Q: What does ML-r²SCAN+rVV10 with HSE06 band edges give for Pd(001)/MgF2(110)?
A: The electron Schottky barrier is 3.41 eV.

Q: What does ML-r²SCAN+rVV10 with HSE06 band edges give for V(110)/La2SiO5(100)?
A: The electron Schottky barrier is 1.66 eV.